Machine-learning estimates, not calculations

estimated r²SCAN+rVV10 run on cubic silicon(100) on top of tetragonal silver tetrafluoroaurate (100) finished: work of separation = 3.85 J/m²
estimated r²SCAN+rVV10 run on cubic LaNi2(110) on top of fcc copper(110) finished: work of separation = 3.59 J/m²
estimated r²SCAN+rVV10 run on face-centered cubic aluminum(111) on top of orthorhombic Ag2BaSnSe4(010) (remark: this method failed a lab check: work of separation) finished: work of separation = 0.81 J/m²
estimated r²SCAN+rVV10 run on tantalum nitride (10-11) (P-62m) on top of rhombohedral PtTe(0001) finished: work of separation = 1.12 J/m²
estimated r²SCAN+rVV10 run on scheelite hafnium germanate (001) on top of t-HfO2(001) finished: work of separation = 3.71 J/m²
estimated r²SCAN+rVV10 run on body-centered cubic potassium(110) on top of hexagonal zirconium(0001) finished: work of separation = 0.95 J/m²
estimated r²SCAN+rVV10 run on tetragonal V3B2(100) on top of hexagonal tungsten carbide (11-20) finished: work of separation = 5.05 J/m²
estimated r²SCAN+rVV10 run on Cd(0001) on YF3(001) (β-YF3 structure) (remark: this method failed a lab check: a work of adhesion's change between two substrates) finished: work of separation = 0.37 J/m²
estimated r²SCAN+rVV10 run on R-3m Pt3Te4(0001) on P-3m1 Ba5Nb4O15(0001) (remark: this method failed a lab check: work of separation) finished: work of separation = 0.36 J/m²
estimated r²SCAN+rVV10 run on Cu3Au-type VIr3(110) on top of orthorhombic Zr2Se(100) finished: work of separation = 3.79 J/m²
estimated r²SCAN+rVV10 run on tetragonal tungsten disilicide (001) on top of monoclinic Ni5Ge3(100) finished: work of separation = 4.1 J/m²
estimated r²SCAN+rVV10 run on P63/mmc Zn(0001) on P4/nmm InBi(102) finished: work of separation = 0.68 J/m²
estimated r²SCAN+rVV10 run on tetragonal AlInAs2(001) [zincblende (100)] on top of orthorhombic CaNb2O4(100) finished: work of separation = 1.19 J/m²
estimated r²SCAN+rVV10 run on cementite-type Cr3C(010) on top of cubic FeNi3(111) finished: work of separation = 5.63 J/m²
estimated r²SCAN+rVV10 run on tetragonal copper cadmium tin sulfide (001) on top of tetragonal lanthanum copper oxysulfide (001) finished: work of separation = 0.97 J/m²
estimated r²SCAN+rVV10 run on Fm-3m Co2FeSi(110) on P42/nmc Nb4O5(100) finished: work of separation = 3.78 J/m²
estimated r²SCAN+rVV10 run on cubic erbium antimonide (100) on top of cubic perovskite rubidium germanium iodide (100) (remark: this method failed a lab check: work of separation) finished: work of separation = 0.51 J/m²
estimated r²SCAN+rVV10 run on P63/mmc ZrNi3(10-10) on Pnma Cr3C(001) finished: work of separation = 4.89 J/m²
estimated r²SCAN+rVV10 run on orthorhombic hafnium monosilicide (210) on top of cubic niobium-tin(100) finished: work of separation = 3.73 J/m²
estimated r²SCAN+rVV10 run on tetragonal Nb3B2(111) on top of orthorhombic palladium monogermanide (111) finished: work of separation = 3.75 J/m²
estimated r²SCAN+rVV10 run on hexagonal scandium oxysulfide (0001) on top of ilmenite-type calcium stannate (0001) finished: work of separation = 0.49 J/m²
estimated r²SCAN+rVV10 run on Co2Si-type dinickel germanide (001) on top of tetragonal niobium phosphide (101) finished: work of separation = 3.65 J/m²
estimated r²SCAN+rVV10 run on tetragonal HgCdTe2(100) [zincblende (110)] on top of tetragonal zinc fluoride (110) finished: work of separation = 0.62 J/m²
estimated r²SCAN+rVV10 run on Cmcm ScGe(111) on I4mm BaSrTi2O6(100) [perovskite (110)] (remark: this method failed a lab check: work of separation) finished: work of separation = 1.81 J/m²